Machine-learning estimates for real and hypothetical materials (not simulated directly)

ML InSe/Pd(110) was studied in ML-r2SCAN+rVV10, where its unrelaxed work of separation W_sep equals 1.36 J m-2.
Within ML-r2SCAN+rVV10, ML α-In2Se3 (tetrahedral In down)/Pb(111) is found to have an unrelaxed work of separation W_sep of 0.33 J m-2.
ML GaSe/Ta2Se was studied in ML-r2SCAN+rVV10, where its unrelaxed work of separation W_sep equals 0.28 J m-2.
monolayer MoS2 on VN(100) was studied in ML-r2SCAN+rVV10, where its unrelaxed work of separation W_sep equals 0.68 J m-2.
Within ML-r2SCAN+rVV10, monolayer PtSe2 on Ru(0001) is found to have an unrelaxed work of separation W_sep of 1.86 J m-2.
Within ML-r2SCAN+rVV10, ML SnSe/Co(0001) is found to have an unrelaxed work of separation W_sep of 2.30 J m-2.
ML ZrS2/Pd(111) was studied in ML-r2SCAN+rVV10, where its unrelaxed work of separation W_sep equals 1.60 J m-2.
Within ML-r2SCAN+rVV10, ML GeSe/Os(0001) is found to have an unrelaxed work of separation W_sep of 2.48 J m-2.